Machine-learning estimates, not calculations

- MgAu(100) [Pm3̄m] deposited on TiO₂(100) [P4₂/mnm]: surrogate r2SCAN+rVV10 (remark: this method failed a lab check: work of separation) separation work 1.8 J/m2